Within ML-RPBE, the (112) surface of CaCu2Sb2 in P4/nmm is found to have a CH$_{3}$ adsorption energy (RPBE) of 0.88 eV. A (001) slab of ZrMn$_{4}$Ga$_{8}$ in No. 139 was studied in ML-RPBE, where its DFT-RPBE adsorption energy E$_{ads}$ of H equals -0.05 eV. A (10$\bar{1}$0) slab of CeS in No. 187 was studied in an ML model of the study of adsorption in HSE06 (starting from r2SCAN's structures), where its energy of adsorption of CO from the Heyd–Scuseria–Ernzerhof (HSE06) functional equals -1.89 eV. Within an ML model of the study of adsorption in HSE06 (starting from r2SCAN's structures), the (001) surface of V3(PO4)2 in Cmce is found to have an energy of adsorption of CO from the Heyd–Scuseria–Ernzerhof (HSE06) functional of -1.16 eV. A (110) slab of Hf$_{2}$ZrO$_{6}$ in No. 136 was studied in ML-RPBE, where its OOH adsorption energy (RPBE) equals 4.03 eV. The (111) surface of Y2Al9 in P21/c was studied in ML-RPBE, where its DFT-RPBE adsorption energy E$_{ads}$ of H equals -0.20 eV. The (012) surface of GdRu2B2 in Fddd was studied in ML-RPBE, where its DFT-RPBE adsorption energy E$_{ads}$ of H equals -0.84 eV. A (0001) slab of SeNi in No. 166 was studied in an ML model of the study of adsorption in HSE06 (starting from r2SCAN's structures), where its Cl adsorption energy (HSE06) equals 0.75 eV.